Estimated by a model fitted to DFT

* 3C-gallium monophosphide, Cd_Ga–La_Ga complex: ML-predicted HSE association energy (positive = bound) for neutral defects 0.16 eV
* α-quartz silicon(IV) oxide (P3_221), C_i–Li_i complex: ML-predicted HSE (remark: shallow levels aren't counted) charge-state transition level (+/2+) referenced to the VBM 2.22 eV
* hafnon (hafnium(IV) silicate), Re_Si–Ta_Si complex: ML-predicted HSE (remark: shallow levels aren't counted) charge-state transition level (+/2+) referenced to the VBM 3.92 eV
* zinc-blende indium monophosphide, O hopping between interstitial positions, doubly negative: ML-estimated r²SCAN migration barrier 1.84 eV